Learned estimates of DFT results for known or invented materials.

We ran ML-r2SCAN on amorphous silicon-tellurium-sulfur (41 at.% Si, 34 at.% Te and 25 at.% S) (remark: a learned potential made the glass) and found that its low-frequency dielectric constant is 8.
When amorphous gallium-arsenic-sulfur (17 at.% Ga, 30 at.% As and 53 at.% S) is calculated with ML-r2SCAN+D3 (remark: a learned potential made the glass), the formation energy is -0.3 eV per atom.
We ran ML-HSE06 with spin–orbit coupling on As2 S1 Se4 (No. 9) and found that its electron band mass is 0.9 m_e.
When Al<sub>2</sub>O<sub>3</sub> covered by RuTi, with 7 interfacial O atoms per nm² is calculated with ML-r2SCAN (remark: a learned potential made the glass; this method failed a lab check), the WF_eff is 4.5 eV.
When ZrO<sub>2</sub> covered by Nb<sub>3</sub>Bi is calculated with ML-r2SCAN (remark: a learned potential made the glass), the work of separation with slabs frozen at the interface geometry is 0.9 J m-2.
We ran ML-r2SCAN+rVV10 with HSE06 band edges on 4H SiC(11-20)/P6<sub>3</sub>/mmc BaAgSb(10-12) and found that its valence band offset ΔE<sub>v</sub> (positive if lower in the substrate) is -1.7 eV.
We ran an ML model of a dielectric-dependent hybrid with spin–orbit coupling on the KNbO<sub>3</sub>–Ba<sub>0.5</sub>Pb<sub>0.5</sub>TiO<sub>3</sub> heterointerface on a (001) K<sub>0.5</sub>Ag<sub>0.5</sub>NbO<sub>3</sub> substrate (remark: this method failed a lab check) and found that its conduction band offset ΔE<sub>c</sub> (positive if lower in the first layer) is 0.4 eV.
When an O vacancy defect (Vac<sub>O</sub>) in Gd2 O6 U1 (No. 71) is calculated with ML-HSE06 (remark: further charges may be stable), the charge-state transition level (0/1−) referenced to the VBM is 3.0 eV.
When a Rb vacancy defect (Vac<sub>Rb</sub>) in Ga1 O4 Rb2 (No. 1) (in the growth limit that most favours this defect) is calculated with ML-r2SCAN with HSE06 band edges (remark: further charges may be stable), the formation energy with the Fermi level at midgap is 0.6 eV.
We ran ML-r2SCAN on amorphous Si55Y45 oxynitride with 6% N (remark: a learned potential made the glass) and found that its estimated E<sub>gap</sub> (incl. tail states) is 4.2 eV.
We ran ML-r2SCAN+rVV10 on Br3 Cl5 In1 Nb3 Se1 (No. 2) and found that its electron band mass is 5 m_e.
We ran ML-r2SCAN on N1 O3 Sr2 Ta1 (No. 139) and found that its bulk modulus K is 149 GPa.